Ru (0001) bonded to cubic perovskite-structured KMgF3 (110) / ML-r²SCAN+rVV10 (remark: this method failed a lab check) / work of separation 0.65 J/m²
Sb (0001) bonded to antifluorite-structured Li2O (110) / ML-r²SCAN+rVV10 (remark: this method failed a lab check) / work of separation 0.35 J/m²
Al(001) on AlF3(11−20) (rhombohedral trifluoride structure) / ML-r²SCAN+rVV10 (remark: this method failed a lab check) / work of separation 0.22 J/m²
Ag (111) bonded to berlinite-structured GaPO4 (01−12) / ML-r²SCAN+rVV10 (remark: this method failed a lab check) / work of separation 0.68 J/m²
NiAl (110) bonded to δ-MoN-structured MoN (10−11) / ML-r²SCAN+rVV10 (remark: this method failed a lab check) / work of separation 3.02 J/m²
Pb(001) on C-ended Ti3AlC(111) (antiperovskite structure) / ML-r²SCAN+rVV10 (remark: this method failed a lab check) / work of separation 1.67 J/m²
CoAl (110) bonded to antifluorite-structured Li2O (110) / ML-r²SCAN+rVV10 (remark: this method failed a lab check) / work of separation 1.28 J/m²
W (110) bonded to ZrO2-terminated cubic perovskite-structured BaZrO3 (001) / ML-r²SCAN+rVV10 (remark: this method failed a lab check) / work of separation 1.68 J/m²
Al3Sc (111) bonded to fluorite-structured NiSi2 (111) / ML-r²SCAN+rVV10 (remark: this method failed a lab check) / work of separation 2.20 J/m²
La (111) bonded to Sn-terminated 211 MAX-structured Ti2SnC (0001) / ML-r²SCAN+rVV10 (remark: this method failed a lab check) / work of separation 2.67 J/m²
CuZn (110) bonded to shcherbinaite-structured V2O5 (001) / ML-r²SCAN+rVV10 (remark: this method failed a lab check) / work of separation 0.98 J/m²
Pt (111) bonded to TaN-terminated TaN (10−11) (tungsten carbide type) / ML-r²SCAN+rVV10 (remark: this method failed a lab check) / work of separation 4.14 J/m²
Pt (111) bonded to Al-terminated aluminium diboride-structured AlB2 (0001) / ML-r²SCAN+rVV10 (remark: this method failed a lab check) / work of separation 4.55 J/m²
Pd (111) bonded to Al-terminated γ-LiAlO2-structured LiAlO2 (101) / ML-r²SCAN+rVV10 (remark: this method failed a lab check) / work of separation 1.45 J/m²
V (110) bonded to ruthenium diboride-structured OsB2 (110) / ML-r²SCAN+rVV10 (remark: this method failed a lab check) / work of separation 5.50 J/m²
Ru (0001) bonded to N-terminated ε-Fe2N-structured Ta2N (−12−11) / ML-r²SCAN+rVV10 (remark: this method failed a lab check) / work of separation 4.18 J/m²